Learned estimates of DFT results for known or invented materials

formula & space group & functional & mean-field transition temperature T_MF [K] \\
\hline
Mo₂Gd₂O₇ & P321, trigonal & ML-r2SCAN+U & 137 \\
Gd₂VO₈P & C2/m, monoclinic & ML-DFT-r2SCAN & 2.9 \\